{"compound": "PdPt2Fe", "space_group": "Imma, No. 74", "method": "ML-r2SCAN", "ω_p [eV]": 5.7}
{"compound": "Y3CoC4", "space_group": "C2/m, No. 12", "method": "ML-r2SCAN", "ω_p [eV]": 1.8}
{"compound": "Lu3Zr15Bi9SeO10", "space_group": "I-43m, No. 217", "method": "ML-r2SCAN", "ω_p [eV]": 1.7}
{"compound": "MgZrAu2", "space_group": "Fm-3m", "method": "ML-r2SCAN", "ω_p [eV]": 5.4}
{"compound": "DyYSb2", "space_group": "P4/nmm, No. 129", "method": "ML-r²SCAN+rVV10", "ω_p [eV]": 2.3}
{"compound": "RuGa2", "space_group": "I4/mmm, No. 139", "method": "ML-r2SCAN", "ω_p [eV]": 1.2}
{"compound": "MgCoSi", "space_group": "Pnma, No. 62", "method": "ML-r2SCAN", "ω_p [eV]": 3.5}
{"compound": "Al3Ni8Ge4", "space_group": "Cmcm, No. 63", "method": "ML-r2SCAN", "Drude plasma frequency calculated with r2SCAN [eV]": 3.2}